Properties predicted by machine learning for known or invented materials (not calculations).

Task: estimate the ML-r2SCAN+rVV10 result for a-C-Na-Si (11 at.% Na and 4 at.% Si, balance C, 2.049 g/cc) (remark: a learned potential made the glass).
Answer: modulus of elasticity in tension 158 GPa

Q: What does ML-r2SCAN+U on a learned potential's paths give for Mo vacancy hopping in CsMo2O3(PO4)2 (P21/c, #14) (ion charge: 2, path: the easiest)?
A: The diffusion energy barrier is 2.31 eV.

Q: What does ML-DFT-r2SCAN give for LiSrCuO2 (P4122, #91)?
A: The formation energy is -1.94 eV per atom.

Task: estimate the ML-DFT-r2SCAN result for a Ta3Si/a-Al2O3 stack (remark: a learned potential made the glass; this method failed a lab check).
Answer: metal gate effective work function 3.94 eV

Q: What does ML-DFT-r2SCAN give for a (021)-oriented surface of ordered Re8Mo4.5W2.5C4 (Pmmn, #59)?
A: The E_vac − EF is 4.69 eV.

Q: What does ML-DFT-r2SCAN give for lanthanum(III) molybdate (La2Mo3O12) (C2/c, #15)?
A: The formation energy is -2.73 eV per atom.

Task: estimate the ML-DFT-r2SCAN result for a (100)-oriented surface of MgFeH3 (Imm2, #44).
Answer: E_vac − EF 3.71 eV

Q: What does ML-DFT-r2SCAN give for a (001)-oriented surface of PtAu2Al6 (Immm, #71)?
A: The surface formation energy is 1.44 J/m^2.